Estimated by a model fitted to DFT

- P-6m2 ZrTe(10-10) on Fm-3m YSb(100): estimated r2SCAN+rVV10 separation work 0.44 J m-2
- Pnma Pt$_{2}$Ge$_{3}$(001) on I4/mmm In(001): estimated r2SCAN+rVV10 separation work 1.6 J m-2
- P4/nmm LaCuOS(102) on Pm-3m PbTiO3(100): estimated r2SCAN+rVV10 separation work 1.5 J m-2
- Pm-3m HoRh(100) on I4/mmm Ba2SnO4(001): estimated r2SCAN+rVV10 (remark: this method failed a lab check: work of separation) separation work 1.21 J m-2
- Pm-3m Sr$_{3}$SnO(100) on F-43m CuBr(110): estimated r2SCAN+rVV10 (remark: this method failed a lab check: work of separation) separation work 1.3 J m-2
- C2/m Nb2Se(001) on I4/mmm Pt2Si(112): estimated r2SCAN+rVV10 separation work 1.68 J m-2
- Fd-3m HfMo$_{2}$(111) on P6$_{3}$/mmc Hf(0001): estimated r2SCAN+rVV10 separation work 5.8 J m-2
- I4/mmm TaNi$_{2}$(112) on P4$_{2}$/mnm MgF$_{2}$(110): estimated r2SCAN+rVV10 (remark: this method failed a lab check: work of separation) separation work 0.87 J m-2
- P-4m2 Si$_{3}$Ge(110) [diamond structure (100)] on Fm-3m LuN(100): estimated r2SCAN+rVV10 separation work 1.59 J m-2
- Tl(0001) on HfSi$_{2}$(101): estimated r2SCAN+rVV10 (remark: this method has passed no lab check, and failed one on pairs that react) ideal work of separation (W$_{sep}$) 1.31 J m-2
- Cmcm ZrTe$_{5}$(010) on P6$_{3}$/mmc InSe(0001): estimated r2SCAN+rVV10 (remark: this method failed a lab check: work of separation) separation work 0.19 J m-2
- Pa-3 PdAs2(111) on R3m MoS2(0001): estimated r2SCAN+rVV10 (remark: this method failed a lab check: work of separation) separation work 0.83 J m-2
- K(110) on PdSi(011): estimated r2SCAN+rVV10 (remark: this method has passed no lab check, and failed one on pairs that react) ideal work of separation (W$_{sep}$) 1.39 J m-2
- I4/mmm TiAl$_{3}$(112) on Fm-3m MgS(100): estimated r2SCAN+rVV10 (remark: this method failed a lab check: work of separation) separation work 0.93 J m-2
- Cu(001) on TiSi2(010) (C54 structure): estimated r2SCAN+rVV10 (remark: this method has passed no lab check, and failed one on pairs that react) ideal work of separation (W$_{sep}$) 3.31 J m-2
- C2/m Sr2Ru3O10(10-1) on Pm-3m KMgH3(100): estimated r2SCAN+rVV10 (remark: this method failed a lab check: work of separation) separation work 1.44 J m-2
- C2/m Nb$_{2}$Se(001) on P6$_{3}$/mmc AuSn(10-10): estimated r2SCAN+rVV10 separation work 0.99 J m-2
- R-3m Ba3Nb2O8(01-12) on I4/mmm SnF4(001): estimated r2SCAN+rVV10 separation work 0.38 J m-2
- Fm-3m Rb$_{2}$O(110) on F-43m CdS(110): estimated r2SCAN+rVV10 separation work 0.94 J m-2
- I4/mmm NbGa$_{3}$(001) on Pnnm CuSe$_{2}$(010): estimated r2SCAN+rVV10 separation work 2.03 J m-2
- R-3m Sb(0001) on P21/c MoO2(10-1): estimated r2SCAN+rVV10 separation work 0.4 J m-2
- C2/m CuAl(10-1) on Fm-3m BaO(100): estimated r2SCAN+rVV10 (remark: this method failed a lab check: work of separation) separation work 1.77 J m-2
- P4/nmm PrSF(001) on F-43m GaSb(100): estimated r2SCAN+rVV10 separation work 0.39 J m-2
- Pm-3m PrMg(100) on Fd-3m LuIr$_{2}$(100): estimated r2SCAN+rVV10 separation work 3.55 J m-2
- F-43m GaSb(110) on I-42d CdSnAs2(101): estimated r2SCAN+rVV10 separation work 0.71 J m-2
- Pm-3m HoMg(100) on P6/mmm LaCu$_{2}$(10-11): estimated r2SCAN+rVV10 separation work 2.16 J m-2
- P2$_{1}$/m HfTe$_{3}$(001) on P4$_{2}$/mnm ZnF$_{2}$(100): estimated r2SCAN+rVV10 (remark: this method failed a lab check: work of separation) separation work 0.25 J m-2
- Im-3m Mo(110) on P63/mmc Li3As(0001): estimated r2SCAN+rVV10 (remark: this method failed a lab check: work of separation) separation work 1.54 J m-2
- Pm-3m TiTc(110) on P4$_{2}$/mnm RuO$_{2}$(110): estimated r2SCAN+rVV10 separation work 4.49 J m-2
- Pm-3m BaMoO$_{3}$(110) on Pnma SrHfO$_{3}$(010): estimated r2SCAN+rVV10 (remark: this method failed a lab check: work of separation) separation work 1.61 J m-2
- P6$_{3}$22 Ni$_{3}$N(11-21) on P6$_{2}$22 NbSi$_{2}$(0001): estimated r2SCAN+rVV10 separation work 4.21 J m-2
- C2/m TiO(001) on Pmn2$_{1}$ Cu$_{2}$CdGeS$_{4}$(010): estimated r2SCAN+rVV10 (remark: this method failed a lab check: work of separation) separation work 1.35 J m-2